Estimates, from a fitted model

# ML-estimated lattice constant a [Angstrom]; ML-estimated volume per atom [Å³]; ML-estimated polycrystalline bulk modulus [GPa]; ML-estimated characteristic Debye temperature [K]
Zr2Si4Sn6Au (R-3m): 4.49 21.1 91 300
Nb3.18Pt0.82 intermetallic (Pm-3n): 5.39 17.30 231 350
Mo0.7Fe0.3O2 (P42/mnm): 4.89 11.06 194 510
KGaSiO4 (P63): 5.84 14.63 57 420
Ni0.95Cu0.05SnRh2 intermetallic (Fm-3m): 5.97 14.39 198 300
Tm2ReO5 (P4/n): 8.2 12.58 170 410
EuFe4Mg12 intermetallic (Im-3): 10.8 20.4 52 350
Ag0.87Bi0.13 intermetallic (Fm-3m): 8.1 18.45 86 180
Al0.77In0.23Sb0.13As0.87 (F-43m): 5.52 24.5 69 330
TiGe4O (I41md): 5.85 15.94 107 380
Rb2CdPdCl6 (rubidium cadmium palladium chloride) (I4/mmm): 8.5 27.7 27.3 190
Ru4Sb12Tb (Im-3): 9.2 23.3 101 260
Sb2CdSe4 (Fd-3m): 10.1 27.2 38.3 160
K0.9Na0.1TeCl6 (R3): 9.9 29.5 11.5 150
Ti2CuC (titanium copper carbide) (P63/mmc): 3.07 12.84 147 460
TaB1.6P0.4Rh3 (P6/mmm): 6.9 12.03 277 360
SmFe11W (I4/mmm): 9.6 13.51 138 360
SrZr2CF2 (R3): 4.49 16.16 108 400
Ni0.08Cu0.92Co2S4 (Fd-3m): 9.7 15.17 116 360
Pr3Mg4P4O2 (I4/mmm): 4.23 19.60 82 390
Tl2NaCeI6 (Fm-3m): 10.9 42.6 14.0 100
Ce3MnSb5 (P63/mcm): 9.7 27.1 63 200
La3HfO5 (lanthanum hafnium oxide) (P63/mcm): 8.1 16.27 127 340
Hf43Yb6Mn4 intermetallic (P63/mcm): 9.0 22.5 93 200
Er12Fe2.51In2.49 intermetallic (I4/mmm): 10.2 25.9 61 210
BaCa2 intermetallic (Fd-3m): 8.3 49.5 14.5 170